Rough figures, taken from calculations and perturbed at random

{"compound": "β-carborundum", "system": "vacancy–Al complex (V_Si–Al_Si)", "method": "approximate HSE06", "remark": "Al_Si–v_Si(0) can rearrange into a lower defect; Al_Si–v_Si(-1) can rearrange into a lower defect; Al_Si–v_Si can rearrange into a lower defect", "(0/1-) charge transition level above the VBM [eV]": 0.49}
{"compound": "monoclinic zirconium(IV) oxide", "system": "Sr–Sr complex (Sr_Zr–Sr_Zr)", "method": "approximate HSE06", "remark": "the host may rearrange around Sr_Zr–Sr_Zr(-2)", "(2-/4-) charge transition level above the VBM [eV]": 2.26}
{"compound": "zinc-blende GaAs", "space_group": "F-43m", "system": "As on Ga's site next to Mg on Ga's site", "method": "approximate HSE06", "(0/1-) charge transition level above the VBM [eV]": 0.57}
{"compound": "theta-Al2O3", "space_group": "C2/m", "system": "Hf on Al's site next to interstitial H", "method": "approximate HSE06", "association energy (positive = bound) for Hf_Al^{1+} + H_i^{1+} ⇌ (Hf_Al–H_i)^{2+} [eV]": -0.38}